Properties predicted by machine learning:

With ML-r2SCAN + SOC, we obtain for Ca2Ge2Te5 in Pna21, no. 33 a conduction spin splitting of 2.9 meV.